| Formula | Symmetry | Theory | me* [mₑ] |
|---|---|---|---|
| CoSeCl | P-1 | ML-r²SCAN+rVV10 | 1.20 |
| CeHfO4 | Fd-3m | ML-r2SCAN | 17.7 |